Crystal	Space group	Functional	Result
Ca4ThMoN6	Fmm2, no. 42	ML-r2SCAN meta-GGA	energy separation to the next conduction band 0.16 eV
TlVAgBr2F3	I4/mcm	ML-r2SCAN meta-GGA	hole effective mass in the ab plane 2.69 m₀
AgTiNbO5	Cm, no. 8	ML-r2SCAN+rVV10 and r2SCAN	integrated intensity of the strongest infrared absorption band 2503 km/mol
BaCaZnF6	P-31c, no. 163	ML-r2SCAN+U	pressure derivative of the band gap 27 meV/GPa
SnFePtAl	F-43m, no. 216	ML-r2SCAN meta-GGA	ε1 at 633 nm 0.8
Ti3In3GaC2	Imm2, no. 44	ML-r2SCAN meta-GGA	wavelength of the reflectance dip 485 nm
Mn3GeBi5	P31m, no. 157	ML-r2SCAN+rVV10	R(650 nm) 64.3 %
AgCuHgSiS4	Pc	ML-r2SCAN+rVV10	cohesion energy 3.59 eV per atom